compound & theory & remark & predicted Tauc gap [eV] \\
\hline
amorphous As31Te62S7 & ML-r2SCAN with HSE06's shift & a learned potential made the glass; this method failed a lab check & 0.7 \\
melt-quenched amorphous SiHfOx (Si:Hf = 72:28) & ML-r2SCAN with HSE06's shift & a learned potential made the glass; this method failed a lab check & 6.3 \\